Estimates for ideal, clean interfaces

According to ML-estimated r2SCAN+rVV10, the LuS(100)/Cu3Al(021) interface has a work of separation of 1.89 J/m^2.
At the ML-estimated r2SCAN+rVV10 level, the C40-structured TaSi2(10−11)–Rh(001) interface (remark: this method has passed no lab check, and failed one on pairs that react) shows a work of separation of 5.09 J/m^2.
At the ML-estimated r2SCAN+rVV10 level, the Ir(111)/CsO(011) interface (remark: this method failed a lab check: work of separation) shows a work of separation of 0.73 J/m^2.
According to ML-estimated r2SCAN+rVV10, the Bi2Ir2O7(100)/HfSiS(001) interface has a work of separation of 1.15 J/m^2.